{"formula": "NiAl(110) deposited on SiO₂(100) (rutile structure)", "xc": "ML-r²SCAN+rVV10 with HSE06 band edges", "electron injection barrier [eV]": 2.63}
{"formula": "Os(0001) deposited on LaAlO₃(101̄4) (rhombohedral perovskite type)", "xc": "ML-r²SCAN+rVV10 with HSE06 band edges", "electron injection barrier [eV]": 1.89}
{"formula": "Fe(110) deposited on ZrO₂(001) (tetragonal zirconia structure)", "xc": "ML-r²SCAN+rVV10 with HSE06 band edges", "electron injection barrier [eV]": 1.29}
{"formula": "Os(0001) deposited on Si₂N₂O(110) (sinoite type)", "xc": "ML-r²SCAN+rVV10 with HSE06 band edges", "electron injection barrier [eV]": 4.31}
{"formula": "Sb(0001) deposited on LaAlO₃(101̄0) (rhombohedral perovskite type)", "xc": "ML-r²SCAN+rVV10 with HSE06 band edges", "electron injection barrier [eV]": 2.23}
{"formula": "Sn(100) deposited on MgF₂(110) (rutile type)", "xc": "ML-r²SCAN+rVV10 with HSE06 band edges", "electron injection barrier [eV]": 2.65}
{"formula": "Cr(110) deposited on BaO(001) (rock salt type)", "xc": "ML-r²SCAN+rVV10 with HSE06 band edges", "electron injection barrier [eV]": 0.50}
{"formula": "Ir(001) on SrF2(111) (fluorite structure)", "xc": "ML-r²SCAN+rVV10 with HSE06 band edges", "electron injection barrier [eV]": 4.28}
{"formula": "Sb(0001) deposited on YAlO₃(100) (orthorhombic perovskite type)", "xc": "ML-r²SCAN+rVV10 with HSE06 band edges", "electron injection barrier [eV]": 3.80}
{"formula": "Cr(110) deposited on Y₂SiO₅(1̄11) (X2 oxyorthosilicate type)", "xc": "ML-r²SCAN+rVV10 with HSE06 band edges", "electron injection barrier [eV]": 2.39}
{"formula": "Li(110) deposited on LiAlO₂(100) (γ-LiAlO2 type)", "xc": "ML-r²SCAN+rVV10 with HSE06 band edges", "electron injection barrier [eV]": 1.03}
{"formula": "Sn(100) on BeAl2O4(101) (olivine structure)", "xc": "ML-r²SCAN+rVV10 with HSE06 band edges", "electron injection barrier [eV]": 4.57}
{"formula": "Ga(010) deposited on HfO₂(1̄11) (baddeleyite structure)", "xc": "ML-r²SCAN+rVV10 with HSE06 band edges", "electron injection barrier [eV]": 1.88}
{"formula": "Pd(111) deposited on Ti-terminated CaTiO₃(010) (orthorhombic perovskite type)", "xc": "ML-r²SCAN+rVV10 with HSE06 band edges", "electron injection barrier [eV]": 1.00}
{"formula": "Rh(001) on Ti-ended CaTiO3(010) (orthorhombic perovskite structure)", "xc": "ML-r²SCAN+rVV10 with HSE06 band edges", "electron injection barrier [eV]": 0.88}
{"formula": "Tl(0001) deposited on YF₃(001) (β-YF3 type)", "xc": "ML-r²SCAN+rVV10 with HSE06 band edges", "electron injection barrier [eV]": 3.84}
{"formula": "Ag(001) deposited on LaOCl(001) (matlockite type)", "xc": "ML-r²SCAN+rVV10 with HSE06 band edges", "electron injection barrier [eV]": 1.44}
{"formula": "RuAl(110) on YTaO4(010) (M′-fergusonite structure)", "xc": "ML-r²SCAN+rVV10 with HSE06 band edges", "electron injection barrier [eV]": 1.18}
{"formula": "Au(001) on Bi2O3(010) (bismite structure)", "xc": "ML-r²SCAN+rVV10 with HSE06 band edges", "electron injection barrier [eV]": 1.68}
{"formula": "Bi(0001) deposited on NaTaO₃(001) (orthorhombic perovskite type)", "xc": "ML-r²SCAN+rVV10 with HSE06 band edges", "electron injection barrier [eV]": 0.42}
{"formula": "In(101) on CdF2(110) (fluorite structure)", "xc": "ML-r²SCAN+rVV10 with HSE06 band edges", "electron injection barrier [eV]": 0.26}
{"formula": "Sc(0001) deposited on SiO₂(111) (α-cristobalite structure)", "xc": "ML-r²SCAN+rVV10 with HSE06 band edges", "electron injection barrier [eV]": 3.06}
{"formula": "Cu(111) deposited on LaOBr(001) (matlockite type)", "xc": "ML-r²SCAN+rVV10 with HSE06 band edges", "electron injection barrier [eV]": 1.54}
{"formula": "Sr(001) deposited on MgF₂(110) (rutile type)", "xc": "ML-r²SCAN+rVV10 with HSE06 band edges", "electron injection barrier [eV]": 1.31}
{"formula": "CoAl(110) on Sn-ended CaSnO3(010) (orthorhombic perovskite structure)", "xc": "ML-r²SCAN+rVV10 with HSE06 band edges", "electron injection barrier [eV]": 1.04}
{"formula": "AgMg(110) deposited on C(001) (diamond structure)", "xc": "ML-r²SCAN+rVV10 with HSE06 band edges", "electron injection barrier [eV]": 4.42}
{"formula": "Ag(111) on Y2O3(110) (bixbyite structure)", "xc": "ML-r²SCAN+rVV10 with HSE06 band edges", "electron injection barrier [eV]": 2.78}
{"formula": "TiAl(101) on SrMoO4(112) (scheelite structure)", "xc": "ML-r²SCAN+rVV10 with HSE06 band edges", "electron injection barrier [eV]": 0.67}
{"formula": "NiAl(110) on Ta2O5(111) (B-type pentoxide structure)", "xc": "ML-r²SCAN+rVV10 with HSE06 band edges", "electron injection barrier [eV]": 0.85}
{"formula": "Cr(110) deposited on LaInO₃(001) (orthorhombic perovskite type)", "xc": "ML-r²SCAN+rVV10 with HSE06 band edges", "electron injection barrier [eV]": 0.64}
{"formula": "RuAl(110) deposited on In₂O₃(011̄2) (corundum structure)", "xc": "ML-r²SCAN+rVV10 with HSE06 band edges", "electron injection barrier [eV]": -0.39}
{"formula": "Ir(001) deposited on Si₃N₄(101̄0) (α-silicon nitride structure)", "xc": "ML-r²SCAN+rVV10 with HSE06 band edges", "electron injection barrier [eV]": 4.21}